These calculated values have been blurred a little, so none is exact

1. monoclinic hafnium oxide, H_i-N_O complex: approximate hybrid DFT (HSE06) transition level (2+/0) above Ev 1.43 eV